# Estimates from a network trained on simulations for real and hypothetical materials

Calculations on the ZrTe2 (0001) (P-3m1)/ZnS (110) (F-43m) interface with ML-r2SCAN+rVV10 with HSE06 band edges (remark: this method failed a lab check) yield an electron barrier of 1.7 eV.
With ML-r2SCAN on a learned potential's paths, we obtain for N migration by the vacancy mechanism in Nb4PN3 in C2/m (path: the easiest) a migration barrier of 2.5 eV.
With ML-r2SCAN+rVV10 with HSE06 band edges, we obtain for the Mo3Si (110) (Pm-3n)/LiO (0001) (P63/mmc) interface (remark: this method failed a lab check) an electron barrier of 2.9 eV.
With ML-r2SCAN, we obtain for an amorphous SiO2–HfO2 dielectric stack incorporating a layer of Dy–Ge–O with cation fractions of 50% Dy and 50% Ge (remark: a learned potential made the glass; this method failed a lab check; the HfO2 is largely crystalline) a threshold shift of -0.20 V.
With ML-r2SCAN, we obtain for Al–Zn–O glass (36.1 at.% Al, 4.9 at.% Zn and 59 at.% O) (remark: a learned potential made the glass) a static dielectric constant of 9.
With ML-r2SCAN, we obtain for BaTcO4I in C2/m (at 300 K) an isotopically pure lattice thermal conductivity of 0.7 W/(m K).
Calculations on monoclinic KSbF4 in P21/c, monoclinic with ML-HSE06 yield an electronic permittivity of 2.3.
With ML-r2SCAN+rVV10, we obtain for triclinic Na21Ra2O(CN2)11(NH2) in P1, triclinic a shear modulus of 18 GPa.
With ML-HSE06, we obtain for monoclinic Ag2ZnSiSe3Te in Cm, monoclinic a predicted band gap of 1.3 eV.
With ML-r2SCAN, we obtain for the (2-1-13) surface of rhombohedral MnSn7O16 in R-3, rhombohedral an ionization potential of 7.2 eV.
Calculations on orthorhombic Mo3RuB3 in Cmcm, orthorhombic with ML-r2SCAN yield a plasma frequency of 3.9 eV.
Calculations on RbEu2MoO6 in C2/m with ML-r2SCAN yield a predicted band gap of 0.0 eV.
Calculations on LiGaSiTe4 in I-4 with ML-r2SCAN+rVV10 yield a shear modulus of 15 GPa.
With ML-r2SCAN+rVV10 with HSE06 band edges, we obtain for a cadmium antisite on the indium site (Cd_In) in tetragonal AgCd2InSe4 in I-42m, tetragonal (at the chemical potential limit most favorable to the defect) (remark: further charges may be stable) a formation energy with Fermi level in mid gap of 0.5 eV.
With ML-r2SCAN, we obtain for monoclinic CuAu5Ga4 in C2/m, monoclinic a shear modulus of 21 GPa.
Calculations on WP2 (010) (Cmc21) on a Sn2S3 (001) (Pnma) substrate with ML-r2SCAN+rVV10 (remark: this method failed a lab check) yield a work of separation of 0.4 J/m².
Calculations on As in dilute solid solution in tetragonal aluminum in I4/mmm, tetragonal with ML-r2SCAN yield a heat of solution from its element of 0.7 eV.
Calculations on an oxygen vacancy defect (Vac_O) in monoclinic Li2Nb4O11 in C2/c, monoclinic with ML-r2SCAN with HSE06 band edges (remark: further charges may be stable) yield a transition level above valence band (0/-1) of 3.9 eV.
Calculations on the TiW (100) (Fd-3m) [bcc (100)]/Cu2HgSiS4 (110) (Pmn21) interface with ML-r2SCAN+rVV10 with HSE06 band edges (remark: this method failed a lab check) yield an electron barrier of 0.6 eV.
With an ML model of a learned potential, we obtain for GaGeSeS glass (atomic ratio Ga:Ge:Se:S = 5:10:19:66) a density of 2.7 g/cm³.
With ML-r2SCAN+U, we obtain for MnTe4(PO4)6 in R-3 a mean electron effective mass of 2.8 electron masses.
Calculations on P21/m HfTe3(001) on Ibam SiSe2(110) with ML-r2SCAN+rVV10 with HSE06 band edges (remark: this method failed a lab check) yield an electron barrier of 1.4 eV.
Calculations on monoclinic K2ZnSc2O8·2H2O in C2/c, monoclinic with ML-r2SCAN yield a hole mass of 6 m_e.
Calculations on AgIn3P2O2 in C2 with ML-r2SCAN yield a shear modulus of 21 GPa.